Surrogate-model predictions for real and hypothetical materials (not first-principles results).

We ran ML-r²SCAN on orthorhombic Hf3SbAs2 [Immm] and found that its interband ε2 (1 eV) is 19. We ran ML-r²SCAN on the neutral V_Al defect in orthorhombic MgGaAl4 [Cmcm] (Al-rich regime) and found that its change of net moment is 0.0 μB. We ran ML-r²SCAN on rhombohedral Ac2PS [R-3m] and found that its predicted band gap with spin-orbit coupling is 0.0 eV. We ran ML-r²SCAN on tetragonal K2CoSnO4 [I-4] and found that its electron density of states mass is 0.4 m_e. When Ra6Ac2Y4O15 [P-3m1] is calculated with ML-HSE, the birefringence is 0.02. When monoclinic Y6Th4Al10Si2C5 [Cm] is calculated with ML-r²SCAN, the interband ε2 (1 eV) is 28. When the Nb_Si defect in monoclinic Cu2CdSiSeS3 [Cm] is calculated with ML-r2SCAN with HSE06 band edges (remark: further charges may be stable), the transition level below conduction band (+1/0) is 1.0 eV. When triclinic C28H26N4O6 [P-1] is calculated with ML-r2SCAN+rVV10 shifted to the HSE06 gap, the Abbe number is 14. We ran ML-r²SCAN on monoclinic Cr4CuPd3Rh3Au9 [C2/c] and found that its permittivity at 633 nm (ε1) is -7. When rhombohedral Be2TlCr3S8 [R-3m] (temp. 300 K) is calculated with ML-r²SCAN, the median lifetime (heat carriers) is 24 ps. We ran ML-r²SCAN on RaRhIrO6 [P-3m1] and found that its states at Fermi level is 0.26 per eV per atom. When orthorhombic Sr3BeSb3 [Cmce] is calculated with ML-r2SCAN+rVV10, the formation energy with spin-orbit coupling is -1.0 eV/atom. We ran ML-r²SCAN on TaAgPd2 [P4/mmm] and found that its predicted band gap with spin-orbit coupling is 0.0 eV. We ran ML-r²SCAN on Cu2InZn2 [C2/m] and found that its interband ε2 (1.25 eV) is 25. We ran ML-r²SCAN on orthorhombic Sc5Y4Ag [Pca2_1] and found that its longitudinal sound speed is 4.6 km/s. We ran ML-r2SCAN+U shifted to the HSE06 gap on monoclinic K3Mn(CO3)(PO4) [P2_1/m] and found that its onset of direct absorption at 1 per μm is 6.2 eV. When a cubic Co2MnSi(111)/L12 CuAu3(111) stack is calculated with ML-r2SCAN+rVV10, the shortest distance across is 2.5 Å. When InIrO [P21/c] is calculated with ML-r²SCAN, the net magnetic moment is 0.00 μB per atom. When tetragonal HgZn13Ga2In2S16Cl8 [P-4] is calculated with ML-r2SCAN+rVV10, the volume is 22 Å³ per atom. We ran ML-r2SCAN shifted to the HSE06 gap on K3Am(PO4)2 [P-6] and found that its Abbe number is 58. When perovskite ScVO3 is calculated with ML-r²SCAN, the volume is 10 Å³ per atom. We ran ML-r2SCAN+rVV10 on monoclinic Ba3Sn2Sb4 [C2/c] and found that its distance to the next conduction band is 0.2 eV. We ran ML-r2SCAN+rVV10 on monoclinic Ba4ZnSe5 [C2/m] and found that its predicted gap slope with log volume is 1.9 eV. We ran ML-r2SCAN+rVV10 on monoclinic Cs2UBrCl7 [C2/m] and found that its hole density of states mass is 7 m_e.